compound	space group	method	ion-clamped dielectric constant (r²SCAN)
Li4LuAlSi3O11	Fm-3	ML-r2SCAN meta-GGA	2.94